Surrogate-model predictions

compound; theory; remark; work of separation [J/m²]
orthorhombic YSi (001) grown on B2 VTc (111); ML-predicted r²SCAN+rVV10; -; 3.34
Cmcm YGe(001) on Cmcm ZrTe5(010); ML-predicted r²SCAN+rVV10; -; 0.92
trigonal BeF2 (10-10) grown on monoclinic ScTaO4 (010); ML-predicted r²SCAN+rVV10; -; 1.6
cubic Si (110) grown on cubic NaCl (100); ML-predicted r²SCAN+rVV10; -; 0.19
P63/mmc La(0001) on R-3m MgCN2(01-12); ML-predicted r²SCAN+rVV10; this method failed a lab check: work of separation; 0.83
P63mc CdS(10-10) on C2/m HgCdO2(100); ML-predicted r²SCAN+rVV10; -; 0.63
tetragonal Ti5Se4 (100) grown on anti-Ruddlesden-Popper Ca4P2O (001); ML-predicted r²SCAN+rVV10; this method failed a lab check: work of separation; 0.4
rhombohedral NiS (11-20) grown on M'-GdTaO4 (001); ML-predicted r²SCAN+rVV10; this method failed a lab check: work of separation; 0.6